Estimates for ideal, clean interfaces

According to ML-estimated r2SCAN+rVV10, cubic Nb₃Pt(110)/pyrochlore Ca₂Nb₂O₇(110) (remark: this method failed a lab check: work of separation) has a work of separation of 1.91 J/m².
At the ML-estimated r2SCAN+rVV10 level, cubic YIr₂(110)/monoclinic TaON(100) (remark: this method failed a lab check: work of separation) shows a work of separation of 2.6 J/m².
According to ML-estimated r2SCAN+rVV10, cubic TiIr₃(100)/B2 YAg(100) has a work of separation of 4.6 J/m².
At the ML-estimated r2SCAN+rVV10 level, Sc(0001) on a 4H-structured SiC(112̄0) substrate (remark: this method failed its lab check) shows a work of separation of 4.16 J/m².